Output of a DFT surrogate for possibly hypothetical materials (not calculations):

[ML-r2SCAN+rVV10] Ca14AgBi3Au9Se (Cmcm): plasma frequency = 2.67 eV
[ML-r2SCAN] Mn2RuGe (P4/mmm): plasma frequency = 3.60 eV
[ML-r2SCAN] LuNi4Cd (F-43m): phonon-limited resistivity at 300 K = 11.4 μΩ cm
[ML-HSE06] TaV₂O₆ (P4₂nm): electronic permittivity = 6.09
[ML-HSE06 + SOC] In₀.₆₈₇₅Ga₀.₃₁₂₅As₀.₅Sb₀.₅/GaSb grown on AlAs₀.₃₁₂₅Sb₀.₆₈₇₅(001) (remark: this method failed a lab check): hole barrier from the first layer into the second = -0.20 eV
[ML-r2SCAN+rVV10] a-W₀.₈₃La₀.₁₇O₂.₇₄ (remark: a learned potential made the glass): density = 5.64 g/cm³
[ML-HSE06] amorphous Al49Ta27As18Sc6 oxide (remark: a learned potential made the glass): estimated gap with tail states = 4.93 eV
[ML-r2SCAN] amorphous SiO₂/HfO₂ gate stack with 75% Ca–25% V oxide dipole layer (remark: a learned potential made the glass; this method failed a lab check; the HfO2 is largely crystalline): threshold shift = -0.661 V
[ML-r2SCAN] NiGa contact to ZnSe (110): interface energy = 1.12 J/m²
[ML-r2SCAN+U] AlClF₆ (R3̄), (101̄4)-oriented surface, from the bulk band edges: ionization energy = 10.03 eV
[ML-r2SCAN+rVV10] Cu₃Au (111)/KCl (001) (rock salt structure) (remark: this method failed a lab check): work of separation = 0.39 J/m²
[an ML model of a dielectric-dependent hybrid + SOC] PbHf₀.₇₅Ti₀.₂₅O₃/Sr₀.₅Pb₀.₅TiO₃ grown on PbSnO₃(001) (remark: this method failed a lab check): electron barrier from the first layer into the second = -0.65 eV
[an ML model of a dielectric-dependent hybrid + SOC] BaSnO3/Sr0.5Pb0.5SnO3 on Ba0.5Pb0.5SnO3(001) (remark: this method failed a lab check): hole barrier from the first layer into the second = -0.88 eV
[an ML model of a dielectric-dependent hybrid + SOC] La0.5Y0.5ScO3/Ba0.5Sr0.5TiO3 on LaScO3(001) (remark: this method failed a lab check): hole barrier from the first layer into the second = -0.42 eV
[ML-r2SCAN+rVV10] BL ZrI₂ (remark: this method failed a lab check): work of separation = 0.250 J/m²
[ML-DD-RSH-CAM] K4Cu3Pd3Se8 (P41), Pd on K's site (remark: further charges may be stable): transition level above valence band (0/-1) = 1.29 eV
[ML-r2SCAN] α-Ta, silicon dissolved at low concentration: heat of solution from its element = -0.68 eV
[ML-r2SCAN] Hf₃Rh₅ contact to BAs (001): interface energy = 1.00 J/m²
[ML-r2SCAN+rVV10] Pu₇H₁₀F₆O₄ (C2/c): estimated band gap = 0.00 eV
[ML-r2SCAN+rVV10] 1L MoTe₂/In (101): unrelaxed work of separation = 0.45 J/m²
[ML-HSE06] a-Y₀.₄₄Al₀.₃₆Si₀.₂O₁.₆ (remark: a learned potential made the glass): estimated gap with tail states = 5.43 eV
[ML-r2SCAN with HSE06 band edges] Ga₂GeSe (I4̄2d), interstitial Sn, under the most favorable growth conditions for the defect (remark: further charges may be stable): formation energy with Fermi level in mid gap = 3.14 eV
[ML-HSE06] Cs₈As₂Se (I4̄m2): estimated band gap = 0.88 eV
[ML-r2SCAN with HSE06 band edges] MoAl5 on GaN(0001) (remark: this method failed a lab check): electron barrier = 0.41 eV